Surrogate-model predictions

At the ML-predicted r²SCAN+rVV10 level, AlGaN2(110) (Pmc2_1) [wurtzite (10-10)] on a LiC(101) (Immm) substrate shows a work of separation of 1.12 J/m².
According to ML-predicted r²SCAN+rVV10, LaNi2(110) (Fd-3m) on a V2GaC(0001) (P6_3/mmc) substrate has a work of separation of 3.83 J/m².
At the ML-predicted r²SCAN+rVV10 level, La10Si8O3(10-10) (P6/mmm) on a copper germanide (100) (Pmmn) substrate shows a work of separation of 2.11 J/m².
At the ML-predicted r²SCAN+rVV10 level, Pm-3m HfRu(110) on P63/mmc Nb2AlC(0001) shows a work of separation of 4.71 J/m².
According to ML-predicted r²SCAN+rVV10, lanthanum oxysulfide (0001) (P-3m1) on a cesium azide (110) (I4/mcm) substrate has a work of separation of 0.18 J/m².
At the ML-predicted r²SCAN+rVV10 level, Cmcm NiB(111) on Cmcm HfGe2(010) shows a work of separation of 2.96 J/m².
According to ML-predicted r²SCAN+rVV10, germanium(100) (Fd-3m) on a Sr2ZnN2(001) (I4/mmm) substrate has a work of separation of 1.84 J/m².
At the ML-predicted r²SCAN+rVV10 level, copper monotelluride (001) (Pmmn) on a Zr5Al3C(10-11) (P6_3/mcm) substrate shows a work of separation of 1.77 J/m².
At the ML-predicted r²SCAN+rVV10 level, iridium(001) bonded to Zr-terminated zirconium tin carbide (0001) (remark: this method has passed no lab check, and failed one on pairs that react) shows a work of separation of 6.03 J/m².
According to ML-predicted r²SCAN+rVV10, dimolybdenum boride (101) (I4/mcm) on a niobium phosphide (103) (I4_1md) substrate has a work of separation of 3.65 J/m².
At the ML-predicted r²SCAN+rVV10 level, zirconium monogermanide (001) (Pnma) on a Cs2Se3(110) (Cmc2_1) substrate (remark: this method failed a lab check: work of separation) shows a work of separation of 1.21 J/m².
At the ML-predicted r²SCAN+rVV10 level, TmAu(110) (Pm-3m) on a RuGe(110) (P2_13) substrate (remark: this method failed a lab check: work of separation) shows a work of separation of 3.15 J/m².
At the ML-predicted r²SCAN+rVV10 level, NbGa3(101) (I4/mmm) on a hafnium dodecaboride (111) (Fm-3m) substrate shows a work of separation of 4 J/m².
At the ML-predicted r²SCAN+rVV10 level, iron(110) (Im-3m) on a calcium zirconate (001) (Pnma) substrate (remark: this method failed a lab check: work of separation) shows a work of separation of 1.73 J/m².
According to ML-predicted r²SCAN+rVV10, hafnium tritelluride (001) (P2_1/m) on a TaIr3(100) (Pm-3m) substrate has a work of separation of 2.21 J/m².
According to ML-predicted r²SCAN+rVV10, tantalum triselenide (001) (P2_1/m) on a tungsten ditelluride (001) (Pmn2_1) substrate has a work of separation of 0.3 J/m².
At the ML-predicted r²SCAN+rVV10 level, KNdTe2(10-11) (R-3m) on a CaCd2As2(10-11) (P-3m1) substrate shows a work of separation of 0.52 J/m².
At the ML-predicted r²SCAN+rVV10 level, lanthanum bromide (10-10) (P6_3/m) on a lanthanum copper oxyselenide (100) (P4/nmm) substrate shows a work of separation of 0.41 J/m².
According to ML-predicted r²SCAN+rVV10, magnesium(0001) (P6_3/mmc) on an actinium(111) (Fm-3m) substrate has a work of separation of 1.46 J/m².
At the ML-predicted r²SCAN+rVV10 level, dihafnium sulfide (10-12) (P6_3/mmc) on a palladium diantimonide (100) (Pa-3) substrate shows a work of separation of 2.58 J/m².
At the ML-predicted r²SCAN+rVV10 level, P4/mmm TiAlN2(001) [rock salt (100)] on Fm-3m Cu(110) shows a work of separation of 2.21 J/m².
At the ML-predicted r²SCAN+rVV10 level, Co2MnAl(100) (Fm-3m) on a titanium nitride (100) (Fm-3m) substrate shows a work of separation of 3.04 J/m².
At the ML-predicted r²SCAN+rVV10 level, MgCu2(100) (Fd-3m) on a Pt5Se4(001) (P2_1/c) substrate shows a work of separation of 1.97 J/m².
According to ML-predicted r²SCAN+rVV10, ErAuSn(110) (F-43m) on a beryllium oxide (11-20) (P6_3mc) substrate has a work of separation of 0.87 J/m².